Approximate values from a learned model for materials that may not exist

ML-r2SCAN with HSE06 band edges run on GaN (0001̄) with a V₃Pd overlayer (remark: this method failed a lab check) finished: electron barrier = 1.1 eV
ML-r2SCAN with HSE06 band edges run on 3C-SiC (001) with a PdSb overlayer (remark: this method failed a lab check) finished: electron barrier = 0.6 eV
ML-r2SCAN with HSE06 band edges run on ZnO (101̄0) with a RhGa overlayer (remark: this method failed a lab check) finished: electron barrier = 0.0 eV
ML-r2SCAN with HSE06 band edges run on 6H-SiC (0001̄) with a Rh₂P overlayer (remark: this method failed a lab check) finished: electron barrier = 0.9 eV
ML-r2SCAN with HSE06 band edges run on AlGaN₂ (0001) with a Ca₅Ge₃ overlayer (remark: this method failed a lab check) finished: electron barrier = 1.2 eV
ML-r2SCAN with HSE06 band edges run on InAs (001) with a Ni₂Ga₃ overlayer (remark: this method failed a lab check) finished: electron barrier = -0.4 eV
ML-r2SCAN with HSE06 band edges run on ZnTe (110) with a NiSb₂ overlayer (remark: this method failed a lab check) finished: electron barrier = 1.4 eV
ML-r2SCAN with HSE06 band edges run on PtSn on diamond(110) (remark: this method failed a lab check) finished: electron barrier = 4.1 eV